These calculated values have been blurred a little, so none is exact.

In approximate DFT (r2SCAN), the energy of the highest-lying transition state in which the impurity atom moves associated with the nitrogen–vacancy pair moving on the phosphorus sublattice in Ga1 P1 (charge state +1) (remark: At the lowest form or the saddle a carrier is only weakly bound, and spreads over much of the supercell) is about 2.04 eV.
In the approximate hybrid DFT (HSE06) description of the (P_Si + P_Si) complex in β-Si3N4, the binding energy (isolated defects minus complex) for P_Si⁺ + P_Si⁺ ⇌ (P_Si–P_Si)²⁺ is -0.90 eV.
We consider C on Ge's site next to a vacancy of Ge in diamond-cubic Ge (Fd-3m), for which the approximate hybrid DFT (HSE06) (2-/3-) thermodynamic transition level below the conduction band edge is about -0.38 eV.
The value we adopt for the approximate hybrid DFT (HSE06) migration barrier in the (0 0 1) plane of interstitial palladium (Pd_i) diffusion in bulk 2H-WS2 (P63/mmc, hexagonal, charge state 0) is about 0.36 eV.
The ΔE vs. main interface site (Ge site, Ge interior) for Zn replacing Ge or Si at the interface between Ge and the Si(110) substrate (1.59·10¹⁴ at./cm²), according to approximate hybrid DFT (HSE06), is -0.07 eV.
The E_m (3D, upper bound) obtained with approximate DFT (r2SCAN) for Hf migration by the interstitial mechanism in SiO2 (P3221, α-quartz, charge +2) (remark: The lowest form's or the saddle's largest moves, in the smaller cell and then in HSE06, add up to over 0.8 Å, so HSE06's value is less sure; At the highest saddle the closed shell isn't the lowest electronic state) is 2.1 eV.
Approximate r²SCAN+rVV10 with HSE06 band edges puts the Schottky barrier height for electrons for Pnma NiGe(001) on I-42m NiSi3P4(100) (remark: this method failed a lab check: a barrier's change between two metals on one substrate) at about 0.81 eV.
The approximate HSE06+SOC valence-band offset (Ge minus ZnS0.1875Se0.8125) for Ge/ZnS0.1875Se0.8125 on GaAs(110) is 1.6 eV.
For the segregation energy normalized by the number of defects for the Co Σ5(310) GB with S_i (site 1) + B_i (site 3), the approximate DFT (r2SCAN) value is -1.96 eV.
Next is the (Y_Hf + Y_Hf) complex in Hf1 O4 Zr1 (Pc, monoclinic, ordered alloy phase), where approximate PBE0 puts the (0/2-) thermodynamic transition level above the valence band edge at 1.00 eV.
For the binding energy (isolated defects minus complex) for neutral defects of the (Ga_Zr + Sr_Zr) complex in monoclinic ZrO2 (remark: the host may rearrange around Ga_Zr–Sr_Zr(0); the host may rearrange around Sr_Zr(0)), approximate hybrid DFT (HSE06) yields 1.6 eV.
What does approximate DFT (r2SCAN) give for the band offset shift (InAs − GaSb) of P in place of Sb at the interface of InAs on GaSb(001) (1.33×10¹⁴ per cm²)? 0.0 eV.
For a system consisting of InSb/In0.5Al0.125Ga0.375Sb, coherently strained to (001)-oriented In0.875Ga0.125Sb, the approximate HSE06+SOC valence-band offset (InSb minus In0.5Al0.125Ga0.375Sb) is about -0.10 eV.
